Formula, Symmetry, Functional, Remark, Highest zone-center phonon frequency [cm-1]
monoclinic SrAg2B2S4O, No. 5, ML-r²SCAN, without LO-TO splitting, 1306
orthorhombic Na2CrO4, No. 63, ML-r2SCAN+U, without LO-TO splitting, 973
orthorhombic Dy3NbO7, No. 20, ML-r2SCAN0, without LO-TO splitting, 901
AlNbMoO7, C2/c, ML-r2SCAN+rVV10, without LO-TO splitting, 1007
Na5Al(TaO4)2F2, P-3, ML-r²SCAN, without LO-TO splitting, 890
ZnV2Pu2O10, P-1, ML-r²SCAN, without LO-TO splitting, 876
triclinic IrSi3P2, No. 1, ML-r²SCAN, without LO-TO splitting, 545
rhombohedral DyFeO3, No. 161, ML-r²SCAN, without LO-TO splitting, 670
triclinic Ti5GaFe13As6O42, No. 2, ML-r2SCAN+U+rVV10, without LO-TO splitting, 816
monoclinic BiSbO4, No. 13, ML-r²SCAN, without LO-TO splitting, 710
orthorhombic Ba2AgMgTi4O12, No. 38, ML-r2SCANh, without LO-TO splitting, 806
Ba2BiHfO6, R3, ML-r²SCAN, without LO-TO splitting, 687
trigonal Ni4Ta2O9, No. 165, ML-r2SCAN+U, without LO-TO splitting, 791
RbPaO3, C2/m, ML-r²SCAN, without LO-TO splitting, 708
orthorhombic Li5LaBr8, No. 65, ML-r2SCAN+U, without LO-TO splitting, 299
tetragonal CaLaON, No. 123, ML-r²SCAN, without LO-TO splitting, 332
tetragonal Nb3W4Cr, No. 123, ML-r²SCAN, without LO-TO splitting, 284
CsPbPS4, Pnma, ML-r2SCAN+rVV10, without LO-TO splitting, 588
rhombohedral ZnPtF6, No. 148, ML-r2SCAN+U, without LO-TO splitting, 617
monoclinic Sr7Ca7Sc4O20, No. 12, ML-HSE, without LO-TO splitting, 623
rhombohedral TlGaAs2, No. 160, ML-HSEsol, without LO-TO splitting, 242
Sr6Ga2NbO12, C2/m, ML-r²SCAN, without LO-TO splitting, 763
Rb5SiO4(OH), C2/m, ML-r²SCAN, without LO-TO splitting, 3098
BaSc2Zr3Te10, Cmcm, ML-r²SCAN, without LO-TO splitting, 249